These calculated values have been blurred a little, so none is exact

4H-SiC (P63mc), P on C's site next to vanadium (V, which isn't a vacancy) on Si's site | approximate HSE06 | trap level E$_{t}$ − E$_{v}$ (+/0) 1.19 eV
zinc blende gallium monophosphide, hydrogen interstitial defect complexed with a gallium monovacancy (H$_\text{i}$–V$_\text{Ga}$) | approximate HSE06 | trap level E$_{t}$ − E$_{v}$ (0/-) -0.17 eV
monoclinic hafnium(IV) oxide, tin atom occupying a hafnium lattice site complexed with a sulfur atom occupying an oxygen lattice site (Sn$_\text{Hf}$–S$_\text{O}$) | approximate HSE06 (remark: a level of S_O–Sn_Hf may be missing) | complex binding energy (energy released on pairing) for S$_\text{O}$[2+] + Sn$_\text{Hf}$[0] → (S$_\text{O}$–Sn$_\text{Hf}$)[2+] -0.04 eV
cubic GaAs (gallium monoarsenide) (F-43m), migration of the titanium interstitial, zinc-blende, 1+ charge state, unpaired electrons: 3 | approximate r2SCAN | 3D migration barrier 1.45 eV
bixbyite diindium trioxide, carbon atom occupying an oxygen lattice site (C$_\text{O}$) | approximate HSE06 (remark: at or just beyond a band edge in HSE06) | trap level E$_{t}$ − E$_{v}$ (2+/-) 2.7 eV
tetragonal HfSiO$_{4}$ (hafnium(IV) silicate) (I4$_{1}$/amd), fluorine atom occupying an oxygen lattice site complexed with a fluorine atom occupying an oxygen lattice site (F$_\text{O}$–F$_\text{O}$) | approximate HSE06 | complex binding energy (energy released on pairing) for F$_\text{O}$[+] + F$_\text{O}$[+] → (F$_\text{O}$–F$_\text{O}$)[2+] -0.1 eV
hexagonal lanthanum sesquioxide (P-3m1), oxygen monovacancy complexed with a fluorine atom occupying an oxygen lattice site (V$_\text{O}$–F$_\text{O}$) | approximate HSE06 | trap level E$_{t}$ − E$_{v}$ (-/2-) 4.68 eV
wurtzite BeO (P63mc), B on Be's site next to interstitial H | approximate HSE06 (remark: B_Be–H_i(-4) may not be converged) | trap level E$_{t}$ − E$_{v}$ (2-/4-) 8.55 eV